{"formula": "melt-quenched amorphous Fe₅₂P₂₄Si₁₆Ta₈", "xc": "ML-r²SCAN", "remark": "a learned potential made the glass", "ρ [g/cc]": 7.5}
{"formula": "GeSc₆Se₁₂Sn₂", "sg": "C2/c", "case": "scandium-site vacancy, growth conditions most conducive to defect formation", "xc": "ML-r2SCAN+rVV10 with HSE06 band edges", "remark": "further charges may be stable", "formation energy with the Fermi level at midgap [eV]": 0.0}
{"formula": "FeN₂Ti", "sg": "C2/m", "xc": "ML-r²SCAN", "rigidity modulus [GPa]": 133}
{"formula": "AmLaO₄", "sg": "R-3m", "xc": "ML-HSE06", "estimated energy gap [eV]": 2.2}